Estimates, from a fitted model

For each compound: ML-estimated a-axis lattice constant [ångströms]; ML-estimated incompressibility [GPa]
tetragonal NaNi2S2 (I4/mmm): 3.736 57
tetragonal Na3AlN2 (P42/mnm): 5.855 64
Sr3LaIrO6 (R-3c): 9.15 120
Yb10In3Ga6 (P42/mnm): 7.10 51
ZnSc2Se3.5S0.5 (Fd-3m): 10.92 72
cubic In0.1Al0.9As (F-43m): 6.163 73
hexagonal PrNbSi3 (P63/mmc): 6.67 120
trigonal ErCuCdAs2 (P-3m1): 4.204 69
hexagonal DyCo3Ta2 (P6/mmm): 5.563 180
rhombohedral RbNi2AsSe2 (R-3m): 4.977 36
hexagonal Ca3.6Pb0.4Mn3B3CO15 (P63): 10.68 110
hexagonal Ho6FeAs2 (P-62m): 8.08 69
tetragonal NdIrC (P42/mmc): 4.056 170
cubic DyFe4Sb12 (Im-3): 9.03 90
GdPd2Ga (Fm-3m): 6.123 110
GdGaIr (P-62m): 7.00 120
tetragonal BaDyNiO4 (I4/mmm): 3.981 130
cubic Li2Mn0.85Ni0.15Sn3S8 (Fd-3m): 11.00 55
cubic FeGeMnRu (F-43m): 5.975 190
hexagonal Mo0.9Cr0.1 (P63/mmc): 4.113 250
tetragonal Sm4Si2Te3O7 (I41/amd): 7.46 100
GeRhW (Im-3m): 5.752 240
PrO0.1F0.9SbSSe (P4/nmm): 4.056 59
La4Mg2As5 (P-3m1): 5.495 63
hexagonal TiMoSnC (P63/mmc): 3.142 170
tetragonal CuCd2AlSe4 (I-42m): 5.807 60
PdSiSe (P213): 5.715 120
tetragonal BaY0.75Gd0.25FeMnO4.95 (P4mm): 3.872 120
cubic RbZnBO3 (P213): 7.60 52
hexagonal Ba0.998Ru0.002O (P63mc): 5.378 72
hexagonal BiHg3 (P63/mmc): 4.819 36
cubic CrFeNiSnS (Fm-3m): 5.211 110